Surrogate-model predictions

surrogate r2SCAN+rVV10 predicts that Cmcm HfSi2(010) on Pnma Sb2S3(100) (remark: this method failed a lab check: work of separation) has a W_sep of 1.9 J m⁻². surrogate r2SCAN+rVV10 predicts that a cubic Mo3Ga (110)/hexagonal AlB2 (10-11) junction has a W_sep of 4.3 J m⁻². surrogate r2SCAN+rVV10 predicts that a cubic Ag (110)/hexagonal InGaO3 (0001) junction (remark: this method failed a lab check: work of separation) has a W_sep of 0.9 J m⁻². surrogate r2SCAN+rVV10 predicts that a hexagonal Ta2GaC (0001)/cubic PrH2 (111) junction has a W_sep of 2.7 J m⁻². surrogate r2SCAN+rVV10 predicts that a tetragonal CoPt (101)/rhombohedral ScBO3 (10-11) junction (remark: this method failed a lab check: work of separation) has a W_sep of 0.6 J m⁻². surrogate r2SCAN+rVV10 gives Pm-3n Mo3Ge(100) on I-4 ZnGa2Se4(100) (remark: this method failed a lab check: work of separation) a W_sep of 2.1 J m⁻². surrogate r2SCAN+rVV10 predicts that a tetragonal Pd4Se (001)/orthorhombic Cr3C (011) junction has a W_sep of 4.3 J m⁻². surrogate r2SCAN+rVV10 gives a monoclinic Pt5Se4 (001)/tetragonal FePt (101) junction a W_sep of 1.9 J m⁻².